ML-HSE06 + SOC gives Al0.5625Ga0.4375As0.25Sb0.75/AlAs0.0625Sb0.9375 on InAs(001) (remark: this method failed a lab check) a band offset VBM(first layer) − VBM(second layer) of 0.14 eV.
ML-HSE06 + SOC gives the ZnTe0.6875S0.3125/Hg0.0625Zn0.5625Cd0.375Se0.9375Te0.0625 interface, strained to ZnSe (001) (remark: this method failed a lab check) a band offset VBM(first layer) − VBM(second layer) of 0.58 eV.